ML estimates for known or invented materials.

formula & method & remark & formation energy [eV/atom] \\
\hline
a-Ga$_8$Sb$_7$Se$_{67}$Si$_{18}$ & ML-r2SCAN+D3 & a learned potential made the glass & -0.36 \\
a-Ga$_{12}$Ge$_{27}$S$_{43}$Si$_{18}$ & ML-r2SCAN+D3 & a learned potential made the glass & -0.29 \\
amorphous Al41Sr33Si26 oxide & ML-r2SCAN meta-GGA & a learned potential made the glass & -3.17 \\
a-S$_{0.6}$Sb$_{0.4}$ & ML-r2SCAN+D3 & a learned potential made the glass & -0.21 \\